A fitted model's guesses for possibly hypothetical materials (not first-principles results):

Cs2Te3 (Immm), (013) surface by ML-DFT (r2SCAN) => γ_surf 0.2 J/m^2
Fm-3m SrCl2(111) on R-3 La4Ti3O12(0001) by ML-r²SCAN+rVV10 with HSE06 band edges => valence band discontinuity ΔEv (positive if higher in SrCl2) -0.7 eV
Ba4TeSeS2 (P2/m, No. 10), Se_Ba–Ba_Se double antisite, charge: 0 by ML-DFT (r2SCAN) => antisite pair formation energy (nearby sites) 7.1 eV
Mn2MoS6 (P-6m2) by ML-r²SCAN+rVV10 (remark: without LO-TO splitting) => highest-frequency Γ mode without LO–TO splitting 433 cm⁻¹
bilayer AgGaP2Se6 by ML-r²SCAN+rVV10 (remark: this method failed a lab check) => separation work 0.27 J/m^2
yttrium fluoride (P63/m, No. 176), Mg on the Y site by ML-hybrid DFT (HSE06) (remark: further charges may be stable) => (-1/0) CTL above the VBM 1.8 eV
cubic FeCo(110)/cubic HfO2(111) interface by ML-r²SCAN+rVV10 with HSE06 band edges (remark: this method failed a lab check) => n-type SBH 1.9 eV
Cu3MnS4(101) surface (I-42m, No. 121) by ML-DFT (r2SCAN) => γ_surf 0.5 J/m^2
F-43m GaAs(100) on C2221 Y3TaO7(110) by ML-r²SCAN+rVV10 with HSE06 band edges => valence band discontinuity ΔEv (positive if higher in GaAs) 3.5 eV
SrZnGa3F11 (P21, No. 4) by ML-hybrid DFT (HSE06) => electronic dielectric constant 2.3
MgCuAgSe (F-43m, No. 216) by ML-DFT (r2SCAN) => formation energy per atom -0.3 eV per atom
Co2CuGe2 (Pnma) by ML-DFT (r2SCAN) => modulus of rigidity (G) 74 GPa
IrWO4 (P21/c) by ML-hybrid DFT (HSE06) => formation energy per atom -1.5 eV per atom
La2Mg7 (R-3m) by ML-DFT (r2SCAN) => formation energy per atom -0.1 eV per atom
CoAs2O6(11-20) surface (P-31m, No. 162), from the bulk band edges by ML-DFT (r2SCAN) => valence band maximum below the vacuum level 7.8 eV
Rh3FeO6 (R-3, No. 148) by ML-DFT (r2SCAN) (remark: without LO-TO splitting) => highest-frequency Γ mode without LO–TO splitting 640 cm⁻¹
La5Sn2Te2 (Cmce, No. 64) by ML-DFT (r2SCAN) => incompressibility 51 GPa
NaPb2LaSnSe5 (Cm, No. 8) by ML-DFT (r2SCAN) => electron effective mass m* 0.3 m_e
RbBiHgBr6 (P312, No. 149) by ML-hybrid DFT (HSE06) => predicted energy band gap 3.4 eV
In6F (P3m1, No. 156) by ML-r²SCAN+rVV10 => modulus of rigidity (G) 13 GPa
Cu3Au(111) deposited on WO3(010) by ML-r²SCAN+rVV10 with HSE06 band edges => n-type SBH 0.0 eV
amorphous HfO2 with a crystalline Ni3YN4 metal gate, with 7 O/nm² at the interface by ML-DFT (r2SCAN) (remark: a learned potential made the glass) => unrelaxed interfacial separation energy per unit area 3.3 J/m^2
Rb2NiO3 (I-4) by ML-r²SCAN+U => predicted energy band gap 0.8 eV
cubic TiN(100)/trigonal Pr2O3(0001) interface by ML-r²SCAN+rVV10 with HSE06 band edges (remark: this method failed a lab check; 4f levels left out) => n-type SBH 1.2 eV
Bi2Te3 monolayer contacted by Ta(111) by ML-r²SCAN+rVV10 with HSE06 band edges (remark: this method failed a lab check) => n-type SBH -0.6 eV
Ag5Fe2AlBr12 (P21/c, No. 14) by ML-HSE06, on the structure from r²SCAN+U => electronic dielectric constant 3.9
GaAsP (50% P)/GaP on a (001) GaAs substrate by ML-HSE06+SOC (remark: this method failed a lab check) => conduction band discontinuity ΔEc (positive if higher in GaP) -0.3 eV
BaZrO3/Ba0.5Ca0.5ZrO3 on a (001) BiYO3 substrate by an ML model of a dielectric-dependent hybrid+SOC (remark: this method failed a lab check) => valence band discontinuity ΔEv (positive if higher in BaZrO3) 0.1 eV
Mg2In2CoNi2Pt (P-43m, No. 215) by ML-DFT (r2SCAN) => incompressibility 118 GPa
RuAl(110) on NaTaO3(120) (orthorhombic perovskite structure) by ML-r²SCAN+rVV10 (remark: this method failed a lab check) => work of interfacial separation per unit area 1.1 J/m^2
UW7Sb16O48 (P1, No. 1), N on the O site by ML-r²SCAN with HSE06 band edges (remark: further charges may be stable) => (-1/0) CTL above the VBM 0.6 eV
monolayer TiS3 on Cd(10-10) by ML-r²SCAN+rVV10 => unrelaxed separation energy per unit area 0.5 J/m^2